# ML estimates for materials that may not exist

When LiMn2(PO4)2·2H2O [#1] is calculated with ML-r²SCAN+U, the hole mass is 11.3 m_e.
When RbNaCoMnSe3 [#15] is calculated with ML-r²SCAN, the hole mass is 3.6 m_e.
When Na4Sb3PuS8 [#166] is calculated with ML-r²SCAN, the hole mass is 5.3 m_e.
We ran ML-r²SCAN on BaSO4 [#181] and found that its hole mass is 5.1 m_e.
We ran ML-r²SCAN+rVV10 on CaMgGeCl6 [#102] and found that its hole mass is 1.84 m_e.
We ran ML-r²SCAN+rVV10 on GaScS3 [#62] and found that its hole mass is 1.29 m_e.
We ran ML-r²SCAN on FrGaSbH [#186] and found that its hole mass is 0.49 m_e.
We ran ML-r²SCAN on Na6NpPaS8 [#65] and found that its hole mass is 5.3 m_e.
We ran ML-r²SCAN on Ag2MgSiSe2S2 [#42] and found that its hole mass is 0.96 m_e.
When KTl2InF6 [#44] is calculated with ML-r²SCAN, the hole mass is 2.80 m_e.
When Ca4TaNbBi2O12 [#9] is calculated with ML-r²SCAN, the hole mass is 2.43 m_e.
We ran ML-r²SCAN on Y2MgPtO6 [#146] and found that its hole mass is 3.3 m_e.
We ran ML-r²SCAN on AcKO2 [#194] and found that its hole mass is 2.48 m_e.
We ran ML-r²SCAN+rVV10 on Se17H19IrOS [P-1] and found that its hole mass is 4.7 m_e.
We ran ML-r²SCAN+rVV10 on NaGaThCl6 [#102] and found that its hole mass is 1.89 m_e.
When K6Y3PtF19 [#1] is calculated with ML-r²SCAN, the hole mass is 41 m_e.
We ran ML-r²SCAN+rVV10 on NaLi2AcBi2 [#164] and found that its hole mass is 0.298 m_e.
We ran ML-r²SCAN on Ra2SrWN4 [#31] and found that its hole mass is 1.84 m_e.
When MgPdPt2O6 [#65] is calculated with ML-r²SCAN, the hole mass is 1.35 m_e.
When IH4GeBO4 [Pna21] is calculated with ML-r²SCAN, averaged at 300 K, over all directions, the mean hole mass is 3.5 mₑ.
When MgZnSiO4 [#24] is calculated with ML-r²SCAN, the hole mass is 3.8 m_e.
When Cu2NiO3 [#59] is calculated with ML-r²SCAN, the hole mass is 1.57 m_e.
We ran ML-r²SCAN+rVV10 on Sr3BiBr3 [#221] and found that its hole mass is 0.39 m_e.
When HoAsO4 [P21/c] is calculated with ML-r²SCAN+rVV10, averaged at 300 K, the mean hole mass is 4.4 mₑ.